Calculated results with some random noise added

approximate HSE06 run on monoclinic HfO2, first-neighbour pair formed by interstitial Cu and substitutional In on the Hf site (remark: the host may rearrange around In_Hf–Cu_i(-3); some electrons of In_Hf–Cu_i(-3) may be the host's own; a lower state of In_Hf–Cu_i(-3) may be missing) finished: binding energy for In_Hf(-1) + Cu_i(-1) + e⁻ → In_Hf–Cu_i(-3) = 0.49 eV
approximate r2SCAN run on SiO2 (P3221), +3 state of Ga_i, α-quartz finished: migration barrier (along [0 0 1]) = 0.18 eV
approximate HSE06 run on bixbyite Y2O3, N_O substitution beside Hf at an Y site finished: neutral binding energy = 3.27 eV
approximate HSE06 run on wurtzite GaN, complex of Fe replacing a Ga atom and interstitial Ga (remark: Fe_Ga–Ga_i(+2) has rearranged away from the named sites) finished: association energy for Fe_Ga(0) + Ga_i(+2) → Fe_Ga–Ga_i(+2) = 3.23 eV